formula	space group	method	ε∞
rhombohedral Au6Zn3As4S12	No. 146	ML-r2SCAN	7.50
cubic SrSnO2	No. 198	ML-r2SCAN	4.71